This document contains no calculations or measurements, only machine-learned estimates of what each named method would give. Some random noise has been added.

For a single Cr interstitial located at the Si(110)/YGe (CrB type) boundary (remark: an idealized interface), the ML-estimated DFT-r2SCAN segregation energy per dopant atom is -2.7 eV.
The association energy for neutral pair from neutral constituents (energy released on pairing) that ML-estimated DFT-HSE06 assigns to substitutional fluorine on the oxygen site neighboring the fluorine interstitial in ZnO is about 3.1 eV.
Applied to Y on Ge's site next to interstitial Pt in rutile GeO2 (P42/mnm), ML-estimated DFT-HSE06 gives the binding energy (positive if they attract) (between neutral defects) as 3.9 eV.
In the case of an extra Ta atom between lattice sites placed at the Y-on-Ge(111) interface (remark: an idealized interface), the interfacial segregation energy (energy at the preferred interface site, taking the semiconductor interior as zero) from ML-estimated DFT-r2SCAN is about -2.16 eV.
As for the Sb(0001)/Sc2O3(110) boundary decorated with C impurities at 7.3e14 cm⁻² (remark: not checked against measurements), the relaxed work of separation (impurity left on the energetically preferred surface) with ML-estimated DFT-r2SCAN comes out at about 0.1 J/m².
Question: For substitutional P on the Si site where ErSi meets SiGe(001) (remark: an idealized interface), what is the interfacial segregation energy (energy at the preferred interface site, taking the semiconductor interior as zero) in ML-estimated DFT-r2SCAN? Answer: about -2.0 eV.
The ML-estimated r2SCAN+rVV10 relaxed work of separation for OsO2(101) coated with Ag(111), with Cr impurities at 6.1e14 cm⁻² at the boundary (remark: this method has passed no lab check, and failed one on pairs that react) is 1.8 J/m².
Entry for the vacancy–cobalt complex (V_{Ge}–Co_{Si}) in zinc-blende GeSi (atomically ordered alloy): ML-estimated DFT-HSE06 binding energy of the complex (neutral defects, energy released on pairing) = about 1.94 eV.
As for an extra Pd atom between lattice sites at the boundary between Si(111) and a film of Y5Ge3 (remark: an idealized interface), the best-site segregation energy with ML-estimated DFT-r2SCAN comes out at -2.1 eV.
According to ML-estimated DFT-HSE06, the total binding energy (neutral cluster relative to all its separate neutral parts, positive if bound) for a cluster of one Be and three Te substituted next to a vacancy in diamond cubic Si (Fd-3m) equals about 10.4 eV.
Result for Ga on a host lattice site at the interface between YPt2 and Ge(001) (remark: an idealized interface), ML-estimated DFT-r2SCAN level, energy of segregation (dopant at the optimal interface site minus dopant in the semiconductor): -1.3 eV.
With exchange and correlation described by ML-estimated DFT-HSE06, the association energy for neutral defects (energy cost of separating the pair) for the N$_{Ge}$-B$_{i}$ associate in germanium (Ge) is 3.8 eV.
In the case of a single Fe interstitial sitting between the W film and the Si(110) surface (remark: an idealized interface), the segregation energy (energy change on moving the dopant from inside the semiconductor to its most stable interface site) from ML-estimated DFT-r2SCAN is about -2.1 eV.
ML-estimated DFT-HSE06 predicts the incremental binding energy (separate cluster and interstitial minus the combined complex, all neutral) for diamond cubic silicon containing the Cl interstitial attached to the B4V cluster to be 5.1 eV.
For the As_O–N_O pair in monoclinic hafnia, the pairing energy (energy cost of separating the pair) for neutral pair from neutral constituents at the ML-estimated DFT-HSE06 level of theory is 1.1 eV.
Evaluating the pair binding energy for neutral defects (> 0 is attractive) for Nb in an interstitial position paired with Ni in an interstitial position (Nb_i–Ni_i) in monoclinic zirconia (P21/c) with ML-estimated DFT-HSE06 gives -0.2 eV.
Within the ML-estimated DFT-r2SCAN approximation, the best-site segregation energy (interface minus semiconductor interior) for interstitial F at the interface between a-Ta0.7La0.3O2.2 and Si(001) (remark: an idealized interface; a learned potential made the glass) takes the value -2.0 eV.
Estimated work of separation (relaxed, with the impurity staying on whichever surface gives the lower energy) for Li(110) bonded to AlN(11-20) with 3.7 Cl atoms per square nanometre in between (remark: not checked against measurements) (ML-estimated DFT-r2SCAN): about 1.2 J/m².
